ML estimates for real and hypothetical materials (not first-principles results).

ML-r2SCAN+rVV10 run on Li₃Ag₃PbCl₈ (#160) finished: E_f = -1.35 eV/atom
ML-r2SCAN run on LaPd₂B (#180) finished: electron-phonon resistivity at 300 K = 56 μΩ-cm
ML-r2SCAN with HSE06 band edges run on Si(110)/Fe₅Si₃ interface (remark: this method failed a lab check) finished: n-type Schottky barrier = 0.47 eV
ML-HSE06 run on melt-quenched amorphous Ga₇Sb₅₂Te₄₁ (at.%) (remark: a learned potential made the glass) finished: estimated electronic gap not counting tail states = 1.19 eV